Surrogate-model predictions

When As on O's site next to Zr on Sc's site in cubic Sc2O3 is calculated with ML-predicted HSE06 (remark: shallow levels aren't counted), the charge transition level (+3/+2) below the conduction band minimum is 3.91 eV. We ran ML-predicted HSE06 on the Ga_N-Na_i pair in h-BN [P63/mmc] (remark: shallow levels aren't counted) and found that its E_C − ε(0/-1) is 2.14 eV.